According to ML-r2SCAN with HSE06 band edges, N on O's site in P2Te2O9 [Cc] (remark: further charges may be stable) has a transition level above valence band (+1/0) of 0.61 eV.
According to ML-DD-RSH-CAM, the Sr<sub>Ag</sub> defect in orthorhombic KAg<sub>2</sub>NbSe<sub>4</sub> [#40] (remark: further charges may be stable) has a transition level above valence band (+1/0) of 1.93 eV.
According to ML-HSE06, the N<sub>O</sub> defect in rhombohedral CuInGaO<sub>4</sub> [#160] (remark: further charges may be stable) has a transition level above valence band (+1/0) of 0.01 eV.
At the ML-r2SCAN with HSE06 band edges level, Si on Al's site in LaAlO3 [R-3c] (remark: further charges may be stable) shows a transition level above valence band (+1/0) of 5.25 eV.
At the ML-DD-RSH-CAM level, the N<sub>O</sub> defect in trigonal RuSiO<sub>6</sub> [#147] (remark: further charges may be stable) shows a transition level above valence band (+1/0) of 2.17 eV.
At the ML-r2SCAN with HSE06 band edges level, interstitial Li in MgF2 [Pbcn] (remark: further charges may be stable) shows a transition level above valence band (+1/0) of 8.59 eV.
According to ML-HSE06, the F<sub>O</sub> defect in orthorhombic zinc selenate [#63] (remark: further charges may be stable) has a transition level above valence band (+1/0) of 2.31 eV.
At the ML-HSE06 level, the Si<sub>i</sub> defect in orthorhombic Si<sub>2</sub>CO<sub>6</sub> [#46] (remark: further charges may be stable) shows a transition level above valence band (+1/0) of 4.07 eV.
According to ML-HSE06, the V<sub>B</sub> defect in tetragonal MgB<sub>2</sub>C<sub>2</sub> [#140] (remark: further charges may be stable) has a transition level above valence band (+1/0) of 0.94 eV.
At the ML-r2SCAN with HSE06 band edges level, Ge on As's site in MgAs2 [I4122] (remark: further charges may be stable) shows a transition level above valence band (+1/0) of 0.42 eV.
At the ML-HSE06 level, the Cu<sub>Zn</sub> defect in rhombohedral ordered ZnSe<sub>0.8</sub>S<sub>0.2</sub> [#160] (remark: further charges may be stable) shows a transition level above valence band (+1/0) of 0.01 eV.
At the ML-r2SCAN+rVV10 with HSE06 band edges level, Er on Ca's site in Ca6Sb2AsP [P21/c] (remark: further charges may be stable; 4f levels left out) shows a transition level above valence band (+1/0) of 1.64 eV.
According to ML-DD-RSH-CAM, the O<sub>Se</sub> defect in orthorhombic yttrium(III) selenide [#70] (remark: further charges may be stable) has a transition level above valence band (+1/0) of 0.05 eV.
At the ML-DD-RSH-CAM level, N on O's site in Sr2BiGaO6 [I4/m] (remark: further charges may be stable) shows a transition level above valence band (+1/0) of 2.24 eV.
According to ML-r2SCAN+rVV10 with HSE06 band edges, Fe on Mg's site in Mg3CdTe4 [P-4m2] (remark: further charges may be stable) has a transition level above valence band (+1/0) of 0.59 eV.
According to ML-r2SCAN+rVV10 with HSE06 band edges, the F<sub>S</sub> defect in orthorhombic KCu<sub>2</sub>VS<sub>4</sub> [#40] (remark: further charges may be stable) has a transition level above valence band (+1/0) of 0.83 eV.
According to ML-HSE06, the Sc<sub>Mg</sub> defect in cubic magnesium oxide [#225] (remark: further charges may be stable) has a transition level above valence band (+1/0) of 6.15 eV.
According to ML-HSE06, the V<sub>Si</sub> defect in monoclinic nickel metasilicate [#15] (remark: further charges may be stable) has a transition level above valence band (+1/0) of 0.97 eV.
According to ML-DD-RSH-CAM, the V<sub>O</sub> defect in cubic YCu<sub>3</sub>O<sub>6</sub> [#206] (remark: further charges may be stable) has a transition level above valence band (+1/0) of 1.51 eV.
According to ML-DD-RSH-CAM, the Ni<sub>S</sub> defect in orthorhombic lithium metathiogermanate [#36] (remark: further charges may be stable) has a transition level above valence band (+1/0) of 2.27 eV.
At the ML-r2SCAN with HSE06 band edges level, the W<sub>Nb</sub> defect in monoclinic niobium pentoxide [#15] (remark: further charges may be stable) shows a transition level above valence band (+1/0) of 3.56 eV.
At the ML-r2SCAN with HSE06 band edges level, Cr on Sc's site in BaAgScS3 [Cmcm] (remark: further charges may be stable) shows a transition level above valence band (+1/0) of 0.31 eV.
According to ML-HSE06, the Ge<sub>Ga</sub> defect in monoclinic Mg<sub>2</sub>GaGeN [#11] (remark: further charges may be stable) has a transition level above valence band (+1/0) of 0.45 eV.
According to ML-DD-RSH-CAM, the Zn<sub>Mg</sub> defect in cubic ordered Mg<sub>0.75</sub>Hg<sub>0.25</sub>S [#215] (remark: further charges may be stable) has a transition level above valence band (+1/0) of 0.61 eV.